ML estimates for known or invented materials

Formula  Functional  Remark  Energy of formation (E_form) [eV atom⁻¹]
amorphous As94Sr6 oxide  ML-DFT-r2SCAN  a learned potential made the glass  -1.83